Estimated by a model fitted to DFT

{"compound": "Im-3m Na(100) on C2/m Lu2Si2O7(010)", "method": "estimated r²SCAN+rVV10", "remark": "this method failed a lab check: work of separation", "work of separation per unit area [J m-2]": 0.9}
{"compound": "zirconium monogermanide (110) (Pnma)/zirconium monosilicide (010) (Cmcm) junction", "method": "estimated r²SCAN+rVV10", "work of separation per unit area [J m-2]": 2.3}
{"compound": "Ti5Se4(110) (I4/m)/ruthenium monosilicide (100) (P2_13) junction", "method": "estimated r²SCAN+rVV10", "remark": "this method failed a lab check: work of separation", "work of separation per unit area [J m-2]": 2}
{"compound": "P6/mmm NbAu2(10-11) on P213 OsSi(100)", "method": "estimated r²SCAN+rVV10", "remark": "this method failed a lab check: work of separation", "work of separation per unit area [J m-2]": 4}
{"compound": "Pm-3m ZrRu(110) on Fd-3m LaRh2(110)", "method": "estimated r²SCAN+rVV10", "work of separation per unit area [J m-2]": 3.4}
{"compound": "RbYS2(0001) (R-3m)/CaMg2Bi2(0001) (P-3m1) junction", "method": "estimated r²SCAN+rVV10", "work of separation per unit area [J m-2]": 0.2}
{"compound": "Fm-3m Pt(110) on I4/mmm K2HgO2(001)", "method": "estimated r²SCAN+rVV10", "remark": "this method failed a lab check: work of separation", "work of separation per unit area [J m-2]": 0.6}
{"compound": "samarium(0001) (P6_3/mmc)/OsAl2(101) (I4/mmm) junction", "method": "estimated r²SCAN+rVV10", "remark": "this method failed a lab check: work of separation", "work of separation per unit area [J m-2]": 3.2}